The numbers that follow are not calculations or measurements: all are machine-learned estimates of what the specified method would give. Some random noise has been added.

What does estimated HSE06 give for the interstitial binding energy (relative to the existing neutral cluster and a distant neutral interstitial, positive if bound) of a vacancy decorated with three Ga on adjacent substitutional sites in diamond-cubic germanium after capturing an interstitial B atom? 5.0 eV.
In estimated HSE06, the binding energy of the complex (positive if bound) for neutral defects associated with the (Pd$_{\mathrm{Ge}}$–Al$_{\mathrm{Si}}$) defect complex in zincblende SiGe (ordered alloy structure) is about 0.61 eV.
When Ni on Si's site next to interstitial vanadium in zinc-blende SiGe (F-43m, an ordered alloy) is treated with estimated HSE06, the pairing energy (neutral defects, positive if bound) is 2.12 eV.
The overall cluster binding energy (all species neutral, positive when more stable than the fully separated parts) obtained with estimated HSE06 for the vacancy-dopant cluster MgN2V in diamond-cubic Ge (Fd-3m) is 5.12 eV.
Estimated HSE06 puts the interstitial binding energy (relative to the existing neutral cluster and a distant neutral interstitial, positive if bound) for the defect in Si-I made by adding a single Fe interstitial to a vacancy with four Ge on neighbouring lattice sites at 3.0 eV.
Note on the complex formed by a bismuth dopant on a germanium site and a bismuth dopant on a germanium site in zinc-blende Si0.5Ge0.5 (#216, compositionally ordered alloy): complex binding energy for neutral pair from neutral constituents (energy released on pairing) with estimated HSE06 is 0.09 eV.
Estimated HSE06 binding energy for neutral pair from neutral constituents (positive if bound) for a complex of ruthenium on a lattice site and cadmium on a lattice site in Ge: 0.0 eV.
Modelling the dopant-decorated vacancy Bi3V in elemental silicon-I with an interstitial O atom attached (remark: all defects neutral) with estimated HSE06, one finds that the interstitial-to-cluster binding energy is about 1.33 eV.
Turning to a complex of chromium in an interstitial position and a cobalt-for-silicon substitution (Cr_i–Co_Si) in zincblende Si0.5Ge0.5 (chemically ordered alloy), the estimated HSE06 association energy (neutral defects, positive = bound) amounts to 2.6 eV.
Density functional theory with estimated HSE06 puts the binding energy (positive if they attract) (between neutral defects) for the Ru_Ge–N_Ge pair in zinc blende Si₀.₅Ge₀.₅ (alloy in an ordered configuration) at about 1.1 eV.
Going by estimated HSE06, the neutral-interstitial binding energy for interstitial Mn trapped by the dopant-decorated vacancy S3V in diamond cubic Si should be 1.3 eV.
The estimated HSE06 prediction for the capture energy (drop in energy on adding one neutral interstitial to the neutral cluster) of one C atom in an interstitial position attached to the C2V cluster in diamond cubic elemental silicon is 3.2 eV.
This section concerns interstitial Na next to interstitial Nb in diamond cubic Si (Fd-3m), whose binding energy (positive if they attract) (between neutral defects) in estimated HSE06 is about 0.4 eV.
For a S interstitial defect paired with Cu replacing Ge in zinc-blende SiGe (long-range-ordered alloy), the association energy (neutral pair from neutral constituents, positive if bound) expected from estimated HSE06 is 1.4 eV.
If you need the pair binding energy (neutral pair from neutral constituents, energy released on pairing) for S on Si's site next to interstitial Li in zinc-blende SiGe (F-43m, an ordered alloy), estimated HSE06 gives 0.5 eV.
This section concerns the Nb_{Si}–Zr_{i} complex in elemental silicon (Si), whose E_bind (energy released on pairing) for neutral pair from neutral constituents in estimated HSE06 is about 1.4 eV.
Applied to the Au–S complex (Au_i–S_i) in zinc-blende SiGe (F-43m, No. 216, an ordered alloy), estimated HSE06 gives the pairing energy for neutral pair from neutral constituents (energy released on pairing) as 1.1 eV.
Here the complex binding energy for neutral pair from neutral constituents (positive if bound) for Zn_Si-Mo_Si in diamond cubic silicon is given by estimated HSE06 as about 0.6 eV.
